Machine-learning estimates, not calculations

crystal & functional & work of separation [J/m2] \\
\hline
cubic TaN(100)/Zr$_{2}$Si(211) interface & ML-predicted r2SCAN+rVV10 & 2.92 \\
Fddd TiGe2(111) on Fm-3m TaC(100) & ML-predicted r2SCAN+rVV10 & 1.48 \\
CuSbS$_{2}$(001)/PrOI(001) interface & ML-predicted r2SCAN+rVV10 & 0.22 \\
Co$_{2}$MnSn(100)/Ni$_{3}$Se$_{2}$(10$\bar{1}$1) interface & ML-predicted r2SCAN+rVV10 & 2.82 \\